# Properties predicted by machine learning for materials that may not exist (not calculations)

Crystal	Functional	Remark	Valence band offset of MgS0.3125Te0.6875 with respect to Cd0.75Mg0.25Te [eV]
MgTe0.6875S0.3125/Mg0.25Cd0.75Te heterostructure, (001) orientation, at the in-plane lattice constant of ZnTe	ML-HSE06 + spin-orbit coupling	this method failed a lab check	-0.73